ML estimates.

| Compound | Space group | Theory | θ_Debye [K] |
|---|---|---|---|
| ScTb3S6 | Ia-3, no. 206 | ML-r2SCAN+rVV10 | 286 |
| Hg32Cd8Se5S35 | P63/mmc, no. 194 | ML-r2SCAN+rVV10 | 155 |
| Rb2PaTaO6 | Cc | ML-r2SCAN | 368 |
| Zr2Th3Hf2N5 | Pmmm, no. 47 | ML-r2SCAN | 380 |
| Ga2NbZr23N13 | Fmmm, no. 69 | ML-r2SCAN | 492 |
| FeCr4Hf9 | P63/mmc, no. 194 | ML-r2SCAN | 257 |
| SnGa6Pd | P4/mmm, no. 123 | ML-r2SCAN | 174 |
| PdLa2C | Cmcm, no. 63 | ML-r2SCAN | 229 |
| La2Mg6Mo3Os9O48 | P21 | ML-r2SCAN | 310 |
| InMgCa2 | Cm, no. 8 | ML-r2SCAN+rVV10 | 275 |
| CeAuAl | Pnma | ML-r2SCAN | 221 |
| SiTeS | P3m1, no. 156 | ML-r2SCAN+rVV10 | 242 |
| Sc12IrIn3 | P4/mmm | ML-r2SCAN | 317 |
| VRuBi | P4/nmm | ML-r2SCAN | 200 |
| CuNi4Ge3Ir8 | P1, no. 1 | ML-r2SCAN | 350 |
| Co5NbY4 | P4/mmm, no. 123 | ML-r2SCAN | 348 |